Estimates, from a fitted model

For each compound: ML-estimated bandgap [eV]; ML-estimated compression modulus [GPa]; ML-estimated Debye characteristic temperature [K]; ML-estimated room-temperature thermal conductivity [W/(cm K)]; ML-estimated melting point [kelvin]
PrW6O12 0.58 190 401 0.0457 2092
GaAs$_{0.94}$Bi$_{0.06}$ 1.04 73 324 0.125 1305
CsNd$_2$Ag$_3$Se$_5$ 1.75 43 192 0.0054 1313
KH5N2 4.08 15 354 0.0271 459
N1.5Cl0.5 4.29 7.1 184 0.0260 230
ScMn$_2$AgSe$_6$ 0.81 55 211 0.0095 1153
Rb8Sn5I15Cl9 1.58 12 118 0.00362 685
Al$_{0.96}$Sn$_{0.04}$N 5.32 200 897 0.341 2514
FeSe3Sb 0.61 32 191 0.0180 936
BaLaGaS$_4$ 3.28 44 248 0.0110 1596
Ba2Ga2O5 4.46 90 334 0.0266 1846
AgBeAsSe3 1.61 36 195 0.0069 855
CuCr$_{0.3}$Nb$_{0.7}$N$_2$ 1.26 170 434 0.051 1623
La$_3$InGe$_{0.35}$Si$_{0.15}$S$_7$ 2.58 60 276 0.0094 1581
Cs$_{0.9}$Li$_{0.1}$Ta$_3$Se$_2$O$_{12}$ 3.95 67 307 0.0193 1357
HfPbSe3 0.91 34 169 0.0084 1380
Cu$_{5.94}$Pd$_{0.06}$PS$_5$Br 2.10 72 275 0.0089 1116
SrCaCuO4 1.22 120 451 0.0272 1557
NaGeBi$_3$S$_7$ 1.51 39 208 0.0064 993
Nd0.39In0.61Se 0.99 42 196 0.0096 1287
SrTa$_2$P$_{1.9}$V$_{0.1}$O$_{11}$ 3.70 75 425 0.0229 1667
BaTi(GeO$_3$)$_3$ 3.93 100 438 0.0205 1618
CsSc(NH$_2$)$_4$ 3.77 24 327 0.0152 690
LaAgTeSe (R-3m) 1.55 49 185 0.0092 1453